Ba₂MgIrO₆(0001) surface [R3̄m, #166] by ML-r²SCAN -> ionization energy 3.51 eV
CaPt8P2 [C2/m] by ML-r²SCAN -> formation energy -0.59 eV per atom
K4In2S5 [P-1] by ML-r2SCAN+rVV10 -> predicted band gap 2.65 eV
amorphous Hf47La35B18 oxide by ML-r2SCAN+rVV10 (remark: a learned potential made the glass) -> density 7.24 g/cm³